Provenance: each value below was estimated by a machine-learned model emulating the named method, and none was calculated or measured. Some random noise has been added.

The binding energy of the complex for neutral defects (positive means attraction) obtained with ML-hybrid DFT (HSE06) for an As–F defect pair (As_{Sn}–F_{i}) in rutile tin dioxide is 2.9 eV.
ML-hybrid DFT (HSE06) | the lithium-zirconium pair (Li_Mg–Zr_Mg) in rock-salt magnesium monoxide | complex binding energy (neutral pair from neutral constituents, positive means attraction) | 5.61 eV
When a pair made of interstitial vanadium and interstitial oxygen in θ-alumina is treated with ML-hybrid DFT (HSE06), the binding energy of the complex for neutral pair from neutral constituents (positive = bound) is 5.5 eV.
Modelling a Bi-for-Ga substitution next to the vanadium interstitial in wurtzite GaN (P6_3mc, No. 186) with ML-hybrid DFT (HSE06), one finds that the pair binding energy (energy cost of separating the pair) for neutral pair from neutral constituents is 1.1 eV.
